A fitted model's guesses for known or invented materials (not first-principles results):

With ML-r2SCAN+rVV10 with HSE06 band edges, we obtain for P on S's site in W2OS3 in Pm (remark: further charges may be stable) a transition level above valence band (0/-1) of 0.12 eV.
Calculations on Zn on Mg's site in MgCdSb4 in C2221 with ML-HSE06 hybrid DFT (remark: further charges may be stable) yield a transition level above valence band (0/-1) of 1.28 eV.
With ML-r2SCAN with HSE06 band edges, we obtain for Mg_Ga in BeGaBO4 in I-4, tetragonal (remark: further charges may be stable) a transition level above valence band (0/-1) of 1.74 eV.
With ML-HSE06 hybrid DFT, we obtain for Ni_Cu in SrCu2Se2 in Pnma, orthorhombic (remark: further charges may be stable) a transition level above valence band (0/-1) of 1.38 eV.
Calculations on Mn_Al in AgAlSeS in Cc, monoclinic with ML-HSE06 hybrid DFT (remark: further charges may be stable) yield a transition level above valence band (0/-1) of 0.58 eV.
Calculations on Sn on As's site in BeAs2 in C2/c with ML-DD-RSH-CAM (remark: further charges may be stable) yield a transition level above valence band (0/-1) of 0.14 eV.
Calculations on Sn on Ca's site in Ca3B2N4 in Pnnm with ML-DD-RSH-CAM (remark: further charges may be stable) yield a transition level above valence band (0/-1) of 3.89 eV.
Calculations on Te vacancy in Au3NbSe2Te2 in Cmm2 with ML-DD-RSH-CAM (remark: further charges may be stable) yield a transition level above valence band (0/-1) of 1.25 eV.
With ML-r2SCAN+rVV10 with HSE06 band edges, we obtain for Al on Mg's site in BaMg2Bi2 in P-3m1 (remark: further charges may be stable) a transition level above valence band (0/-1) of 1.14 eV.
Calculations on Te_Al in Al2SiTe in I-42d, tetragonal with ML-DD-RSH-CAM (remark: further charges may be stable) yield a transition level above valence band (0/-1) of 0.84 eV.
With ML-r2SCAN with HSE06 band edges, we obtain for Va_In in InSbTe4 in P21/c, monoclinic (remark: further charges may be stable) a transition level above valence band (0/-1) of 0.11 eV.
Calculations on K_Ba in BaGe7P12 in R-3, rhombohedral with ML-HSE06 hybrid DFT (remark: further charges may be stable) yield a transition level above valence band (0/-1) of 0.04 eV.